Learned estimates of DFT results for real and hypothetical materials (not simulated directly):

When MnZn4Te4Se (No. 82) is calculated with ML-r²SCAN+rVV10 and PBEsol+U, the electronic contribution to the dielectric constant is 8.3. We ran ML-r²SCAN on Ga4Fe5Si (No. 12) and found that its G-modulus is 65 GPa.